Surrogate-model predictions

ML-HSE06 gives C on Si's site next to interstitial Fe in 4H-SiC (space group P63mc) a binding energy (positive if they attract) (Fermi level at mid-gap) of 1.18 eV. ML-HSE06 predicts that a complex of beryllium replacing silicon and sulfur replacing silicon (BeSi–SSi) in zinc-blende SiGe (space group F-43m) (alloy with ordered site occupancy) has a binding energy (positive if they attract) (Be_Si(-2) + S_Si(+2) → Be_Si–S_Si(0)) of 1.15 eV. surrogate HSE06 predicts that a complex of iron replacing aluminum and zirconium replacing aluminum (FeAl–ZrAl) in AlN has a binding energy (positive if they attract) (between neutral defects) of 2.08 eV. estimated HSE06 gives Si on Zn's site next to interstitial Ni in wurtzite ZnO (space group P63mc) (remark: shallow levels aren't counted) a transition level below conduction band (+3/+2) of 1.37 eV. estimated HSE06 predicts that a complex of fluorine replacing nitrogen and beryllium at an interstitial site (F_N–Be_i) in GaN has a binding energy (positive if they attract) (F_N(0) + Be_i(+2) + 2 e⁻ → F_N–Be_i(0)) of 1.22 eV. ML-predicted HSE06 gives a complex of germanium replacing lanthanum and a lanthanum vacancy defect (GeLa–VLa) in rhombohedral LaAlO3 (space group R-3c) (remark: shallow levels aren't counted) a transition level above valence band (-1/-2) of 0.78 eV. estimated HSE06 gives a complex of chlorine replacing nitrogen and selenium replacing nitrogen (ClN–SeN) in cubic BN (space group F-43m) (remark: shallow levels aren't counted) a transition level above valence band (+1/-1) of 5.62 eV. surrogate HSE06 gives Cd on Si's site next to Mg on Si's site in beta-Si3N4 (space group P63/m) a binding energy (positive if they attract) (Cd_Si(0) + Mg_Si(-1) → Cd_Si–Mg_Si(-1)) of 0.73 eV. estimated r²SCAN gives diffusion of interstitial manganese in rutile TiO2 (singly positive) a migration barrier of 1.16 eV. ML-predicted HSE06 predicts that interstitial Li next to interstitial O in alpha-quartz SiO2 (space group P3221) has a binding energy (positive if they attract) (Fermi level at the valence band's top) of -0.88 eV. surrogate HSE06 gives a complex of tantalum replacing hafnium and tungsten replacing hafnium (TaHf–WHf) in m-HfO2 a binding energy (positive if they attract) (Ta_Hf(+1) + W_Hf(+1) → Ta_Hf–W_Hf(+2)) of -0.12 eV. ML-HSE06 predicts that a complex of zirconium replacing indium and nickel at an interstitial site (Zr_In–Ni_i) in cubic In2O3 (remark: shallow levels aren't counted) has a transition level above valence band (+2/+1) of 1.97 eV.